Estimates, from a fitted model

ML-estimated modulus of elasticity [GPa]:
Ta₂Sn: 191
Ba₀.₉₂Ni₄Sb₆.₇₂Sn₅.₂₈: 116
Rh₀.₄Ru₀.₆: 395
VN₀.₄₈₅O₀.₄₈₅: 307
P₄C: 43.4
EuSi2Ge: 107
Mg₂.₆Cd₀.₄Bi₀.₄₉Sb₁.₅Te₀.₀₁: 40.4
Ti₀.₆₁₉₅Hf₀.₂₆₅₅Cr₀.₁₁₂O₀.₀₀₁₈: 105
Fe₀.₉₄Sn₀.₀₆: 190
CrSi₇: 222
NaTbGe: 81
Fe2MoO9S: 78
TbBRh₄: 219
GdGeSb (F4̄3m, No. 216): 102
Lu1.25Y0.75O3: 193
Na2Ge3HN3O3: 107